Estimates for ideal, clean interfaces

With ML-predicted r2SCAN+rVV10, we obtain for I-42m Cu2HgSiTe4(110) on Pnma LaYO3(100) an interfacial work of separation of 0.8 J/m².

With ML-predicted r2SCAN+rVV10, we obtain for TbZn(110) deposited on V$_{3}$B$_{4}$(001) an interfacial work of separation of 3.6 J/m².

With ML-predicted r2SCAN+rVV10, we obtain for Sb(0001) deposited on Nb$_{3}$Te$_{4}$(10-10) an interfacial work of separation of 0.7 J/m².

With ML-predicted r2SCAN+rVV10, we obtain for TaS$_{2}$(0001) deposited on TaB(111) an interfacial work of separation of 1.9 J/m².

With ML-predicted r2SCAN+rVV10, we obtain for TiRe(100) deposited on hexagonal NbN(10-10) an interfacial work of separation of 3.5 J/m².

Calculations on MgCu$_{2}$(100) deposited on CdO(100) with ML-predicted r2SCAN+rVV10 (remark: this method failed a lab check: work of separation) yield an interfacial work of separation of 1.8 J/m².

Calculations on monoclinic BiVO$_{4}$(010) deposited on MnS(100) with ML-predicted r2SCAN+rVV10 yield an interfacial work of separation of 1.1 J/m².

With ML-predicted r2SCAN+rVV10, we obtain for NbSe$_{2}$(0001) deposited on CaPtO$_{3}$(001) (remark: this method failed a lab check: work of separation) an interfacial work of separation of 0.5 J/m².